Estimates for ideal, clean interfaces

With ML-estimated r2SCAN+rVV10, we obtain for rhombohedral B₁₃C₂ (0001) grown on hexagonal Zr (0001) a work of separation of 5.1 J/m².
Calculations on the WSi₂ (101)–Fe (110) interface with ML-estimated r2SCAN+rVV10 (remark: this method has passed no lab check, and failed one on pairs that react) yield a work of separation of 4.3 J/m².
With ML-estimated r2SCAN+rVV10, we obtain for hexagonal Zr₅Si₃ (101̄0) grown on cubic Rh (110) a work of separation of 5.2 J/m².
Calculations on cubic PbTiO₃ (110) grown on cubic Co₃O₄ (110) with ML-estimated r2SCAN+rVV10 yield a work of separation of 2.5 J/m².
With ML-estimated r2SCAN+rVV10, we obtain for monoclinic CoGe (110) grown on tetragonal W₂B (001) a work of separation of 5.1 J/m².
Calculations on hexagonal GaN (101̄0) grown on tetragonal Ba₂ZrS₄ (001) with ML-estimated r2SCAN+rVV10 yield a work of separation of 1.4 J/m².
With ML-estimated r2SCAN+rVV10, we obtain for cubic HoHg (100) grown on cubic AlAs (110) (remark: this method failed a lab check: work of separation) a work of separation of 2.1 J/m².
Calculations on Fm-3m Co2MnAl(100) on P63/mmc Ru(10-10) with ML-estimated r2SCAN+rVV10 yield a work of separation of 5.2 J/m².
With ML-estimated r2SCAN+rVV10, we obtain for hexagonal Ru (101̄1) grown on hexagonal HfB₂ (101̄1) a work of separation of 5 J/m².
With ML-estimated r2SCAN+rVV10, we obtain for hexagonal ThIr₅ (101̄0) grown on cubic ThRh₃ (110) a work of separation of 4.1 J/m².
With ML-estimated r2SCAN+rVV10, we obtain for hexagonal ThIr₅ (101̄0) grown on orthorhombic V₂C (010) a work of separation of 5.2 J/m².
Calculations on cubic LaMg (110) grown on hexagonal Ru (101̄1) with ML-estimated r2SCAN+rVV10 yield a work of separation of 3.6 J/m².
With ML-estimated r2SCAN+rVV10, we obtain for the Sr-ended SrMoO₃ (001)–Mo (110) interface (remark: this method has passed no lab check, and failed one on pairs that react) a work of separation of 1.3 J/m².
Calculations on P-62m Pt2Ge(10-10) on F-43m InP(110) with ML-estimated r2SCAN+rVV10 (remark: this method failed a lab check: work of separation) yield a work of separation of 1.9 J/m².
Calculations on orthorhombic ScGe (001) grown on HfO₂ (001) [Pbca] with ML-estimated r2SCAN+rVV10 (remark: this method failed a lab check: work of separation) yield a work of separation of 1.9 J/m².
With ML-estimated r2SCAN+rVV10, we obtain for cubic BaO (100) grown on cubic SrO (100) a work of separation of 0.6 J/m².
Calculations on hexagonal MnAs (101̄0) grown on tetragonal ZnSiAs₂ (100) with ML-estimated r2SCAN+rVV10 (remark: this method failed a lab check: work of separation) yield a work of separation of 1.1 J/m².
Calculations on hexagonal MoC (101̄0) grown on cubic VIr₃ (110) with ML-estimated r2SCAN+rVV10 yield a work of separation of 5.4 J/m².
Calculations on orthorhombic ZrGe₂ (021) grown on cubic CoAl (100) with ML-estimated r2SCAN+rVV10 yield a work of separation of 4.2 J/m².
Calculations on rhombohedral Ni₃S₂ (101̄1) grown on tetragonal Ca₄As₂O (001) with ML-estimated r2SCAN+rVV10 (remark: this method failed a lab check: work of separation) yield a work of separation of 1.1 J/m².
Calculations on cubic TbMg (100) grown on monoclinic As₂Te₃ (001) with ML-estimated r2SCAN+rVV10 (remark: this method failed a lab check: work of separation) yield a work of separation of 3 J/m².
With ML-estimated r2SCAN+rVV10, we obtain for tetragonal CuAl₂ (211) grown on rhombohedral RbLaS₂ (101̄4) (remark: this method failed a lab check: work of separation) a work of separation of 0.8 J/m².
Calculations on hexagonal Mg (0001) grown on rhombohedral BaSiF₆ (112̄0) with ML-estimated r2SCAN+rVV10 (remark: this method failed a lab check: work of separation) yield a work of separation of 0.3 J/m².
With ML-estimated r2SCAN+rVV10, we obtain for cubic HfN (100) grown on rhombohedral Sr₃P₂O₈ (0001) (remark: this method failed a lab check: work of separation) a work of separation of 1 J/m².